# Predictions of a model fitted to DFT (not simulated directly)

We ran ML-RPBE on the (310) surface of Cu₃Nb₄O₁₂ in Im3̄ and found that its ΔE_Cl (RPBE) is -0.62 eV.
We ran an ML model of the study of adsorption in HSE06 (starting from r2SCAN's structures) on the (112̄0) surface of ordered Sn₀.₇₅Ge₀.₂₅Te in R3m and found that its hybrid-DFT (HSE06) adsorption energy for *H is 0.93 eV.
When the (001) surface of InBi₁₂Cu₆O₁₄Se₆ in P4mm is calculated with ML-RPBE, the ΔE_C (RPBE) is 4.06 eV.
We ran ML-RPBE on the (310) surface of HgAs2Te2O10 in C2/c and found that its ΔE_O (RPBE) is 3.37 eV.
When the (0001) surface of ScZr₃ in P6₃/mmc is calculated with ML-RPBE, the ΔE_S (RPBE) is -3.48 eV.
We ran ML-RPBE on the (001) surface of K₂VO₄ in I4/mmm and found that its ΔE_O (RPBE) is 2.93 eV.
We ran an ML model of the study of adsorption in HSE06 (starting from r2SCAN's structures) on the (001) surface of Ta2PC2 in I4/mmm and found that its HSE06 adsorption energy of CO is -0.72 eV.
When the (001) surface of ScZnSb₂ in Cm is calculated with ML-RPBE, the ΔE_N (RPBE) is 0.39 eV.
When the (100) surface of Ho3InSb in Pm-3m is calculated with an ML model of the study of adsorption in HSE06 (starting from r2SCAN's structures), the HSE06 adsorption energy of CO is -2.69 eV.
When the (101̄0) surface of Ba₅Al₅Ge in P6̄m2 is calculated with an ML model of the study of adsorption in HSE06 (starting from r2SCAN's structures), the hybrid-DFT (HSE06) adsorption energy for *H is -0.48 eV.
When the (10-11) surface of IrPd7Bi2Zn6 in P-3m1 is calculated with ML-BEEF-vdW, on RPBE's structures, the H adsorption energy (BEEF-vdW) is -0.25 eV.
When the (0001) surface of Co₂Sn₅ in P6₃/mmc is calculated with an ML model of the study of adsorption in HSE06+D4 (starting from r2SCAN's structures), the energy change on hydrogen adsorption using the HSE06 hybrid functional with Grimme's D4 dispersion is 0.01 eV.